Estimated by a model fitted to DFT

ML-HSE06 predicts that a N–Be defect pair (N_i–Be_Al) in rhombohedral lanthanum aluminate (R-3c) has a pairing energy (positive if bound) for (Be_Al–N_i)^{2+} from Be_Al^{0} + N_i^{2+} of 1.88 eV. ML-predicted HSE06 predicts that diffusion of In-site Re via In vacancies in bixbyite indium oxide (-3 charge state) has a migration barrier of 2.83 eV. surrogate r2SCAN predicts that interstitial Cr diffusion in monoclinic hafnium oxide (neutral) has a migration barrier of 2.58 eV. ML-predicted HSE06 predicts that a Si–As defect pair (SiGa–AsP) in gallium phosphide has a pairing energy (positive if bound) for neutral defects of 0.02 eV.